# Output of a DFT surrogate (not first-principles results)

When magnesium replacing copper (Mg_Cu) in orthorhombic Cu2CdGeS2Se2 (Fmm2) is calculated with ML-r2SCAN+rVV10 with HSE06 band edges (remark: further charges may be stable), the transition level ε(0/+1) measured from the VBM is 1.22 eV.